Estimates, from a fitted model

compound | ML-estimated highest zone-center phonon frequency [cm⁻¹]
K11Sb6PdBr31 | 222
O5PPbSb | 1065
Hf0.72Zr0.28SiO4 | 1028
KAlS2 | 500
RbAlH4 | 1845
BaSO2 | 881
B6S5Cl2N2 | 1689
Ba4MoO12Ta2 | 903
CsTaLa2O6 | 764
Ba0.8Ca0.2MoO4 | 910
TiFeBi0.7Eu0.3PbO6 | 733
YTi0.99V0.01O3 | 655
Mg2V2S7 | 496
RbN2Au | 1480
MgCd2.25Sr0.75Te4 | 244
AlB0.97Bi0.03O3 | 1294
CaAs3NO9 | 1129
GdBiO3 | 604
Bi1.79Sb0.21Te3 | 141
Na3ZnH5 (space group I4/mcm) | 1315
V2Te3O8 | 836
LiHgAs | 254
GdTm3(BO3)4 | 1286
O6RhBa4 | 566